# Approximate values from a learned model for real and hypothetical materials (not calculations)

CdCu2Se2SiTe2 (space group Fmm2), Zn_Se defect, under the most favorable growth conditions for the defect by ML-r2SCAN+rVV10 with HSE06 band edges (remark: further charges may be stable) -> E_form (EF at midgap) 2.38 eV
BaHo4O17Si5 (space group P21/m) by ML-DFT (r2SCAN) -> mh 9.9 m0